## orthorhombic TiGe2(111)/tetragonal SnF4(001)
ML-r²SCAN+rVV10 results
remark: this method failed a lab check
work of separation: 0.49 J/m²

## Pd6Ge2As in P-62m
ML-DFT-r2SCAN results
estimated band gap: 0.00 eV

## SnSbBS4 in P21
ML-DFT-r2SCAN results
electronic permittivity by r2SCAN: 7.22

## BaGe2S5(100) in Pccn, from the bulk band edges
ML-DFT-HSE06 results
ionization potential: 6.30 eV

## amorphous Si23Te37In40
ML-r²SCAN with HSE06's shift results
remark: a learned potential made the glass; this method failed a lab check
estimated Tauc gap: 0.53 eV

## amorphous Y0.7Ti0.3O1.41N0.16 on GaN
ML-r²SCAN with hybrid band edges results
remark: a learned potential made the glass; this method failed a lab check
electron barrier: 1.20 eV

## trigonal Ta2C(0001)/trigonal GaPO4(0001)
ML-r²SCAN+rVV10 results
remark: this method failed a lab check
work of separation: 3.16 J/m²

## interface between Al(111) and WO3(001) (monoclinic tungsten trioxide type)
ML-r²SCAN+rVV10 with HSE06 band edges results
electron barrier: 0.04 eV